# A fitted model's guesses for materials that may not exist (not first-principles results)

Calculations on an orthorhombic Y3Ge5(011)/cubic ScS(100) junction with ML-r²SCAN+rVV10 yield a shortest distance across of 2.67 Å.

Calculations on Cs3GdBr6 (space group No. 5) with ML-r²SCAN+rVV10 shifted to the HSE06 gap yield a refractive index at long wavelengths of 1.63.

Calculations on Cs3RbNa4Cl8 (space group No. 166) with ML-r²SCAN+rVV10 shifted to the HSE06 gap yield a birefringence at long wavelengths of 0.0056.

Calculations on KBaNa7Sr7Sb8 (space group No. 2) (at T = 300 K) with ML-r²SCAN+rVV10 yield a lattice thermal conductivity of 0.98 W/(m K).

With ML-r²SCAN, we obtain for Ti2PdGe2 (space group P4/mbm) a permittivity at 633 nm (ε2) of 20.4.

With ML-r²SCAN+rVV10 with HSE06 band edges, we obtain for P-4m2 AlInP2(100) [zincblende (110)] on P42/nmc ZrO2(101) a conduction offset (film less substrate) of -0.22 eV.

With ML-r²SCAN, we obtain for LuScGa2O6 (space group No. 62) (at T = 300 K) a frequency below which heat is carried (90%) of 205 cm-1.

Calculations on Sc3CNS (space group No. 164) with ML-r²SCAN yield a net magnetic moment of 0.000 μB/atom.

Calculations on PtAs2O6 (space group No. 162) with ML-r²SCAN yield a hole mass (in the ab plane) of 5.1 m_e.

With ML-r²SCAN, we obtain for Sr2PdAlO6 (space group No. 164) an absorption of a small sphere in water (700 to 1350 nm) of 5.59 μm²/μm³.

With ML-r²SCAN shifted to the HSE06 gap, we obtain for Cu4In2O7 (space group No. 194) a refractive index at 589 nm (along c) of 2.42.

Calculations on Zn2ZrF8 (space group No. 12) (at T = 300 K) with ML-r²SCAN yield a frequency below which heat is carried (50%) of 52.9 cm-1.

Calculations on V2InAg2Pt4S10 (space group No. 8) with ML-r²SCAN yield an interband ε2 (0.75 eV) of 8.7.

Calculations on Y2AgZn3 (space group No. 71) with ML-r²SCAN yield a resistivity times mean free path along best axis of 10.1 ×10⁻¹⁶ Ω m².

Calculations on Rb2CuHI3Cl3 (space group No. 12) with ML-r²SCAN+rVV10 yield a density of 3.83 g/cm³.

With ML-r²SCAN, we obtain for Sr5Ag12SO14 (space group No. 2) a cohesive energy of 3.92 eV/atom.